Machine-learning estimates, not calculations

Compound & Symmetry & Case & Functional & Remark & Result \\
\hline
monoclinic HfO2 & P21/c & complex of N in place of one O atom and a Ni_i interstitial & ML-predicted HSE06 & - & Fermi-level-dependent binding energy at mid-gap 0.7 eV \\
4H-SiC & P63mc & Cl on Si's site next to P on Si's site & estimated HSE06 & - & neutral complex dissociation energy 1.55 eV \\
α-Al2O3 & R-3c & substitutional Mo on the Al site as a nearest neighbour of the F-on-O substitution & ML-predicted HSE06 & - & reaction energy gain for F_O(-1) + Mo_Al(-2) → F_O–Mo_Al(-3) 2.18 eV \\
silicon & - & nearest-neighbour configuration of one Fe atom in an interstitial position and the Pd_Si substitutional defect & ML-HSE06 & - & binding energy (attraction positive) for Pd_Si(0) + Fe_i(+1) → Pd_Si–Fe_i(+1) 0.71 eV \\
monoclinic ZrO2 & P21/c & nearest-neighbour configuration of an interstitial C atom and Mn at an interstitial site & estimated HSE06 & shallow levels aren't counted & ε(0/-1) referenced to the valence band edge 3.41 eV \\
wurtzite GaN & P63mc & nearest-neighbour configuration of Cu at an interstitial site and the Al_Ga substitutional defect & ML-estimated HSE06 & shallow levels aren't counted & location of ε(+2/+1) above the valence band edge 0.58 eV \\
AlN & - & Ni on interstitial sites carrying total charge +1, wurtzite & estimated r2SCAN & - & migration energy 0.98 eV \\
bixbyite In2O3 & Ia-3 & interstitial O beside Cu substituting for In & ML-predicted HSE06 & - & binding energy at E_F = the host's own trapped hole's level 0.76 eV \\